Approximate values from a learned model

At the ML-r2SCAN+U+rVV10 level, NiGa2Cl8 in Pc (evaluated at temperature T = 300 K) shows an isotopically pure lattice thermal conductivity of 0.77 W/(m K).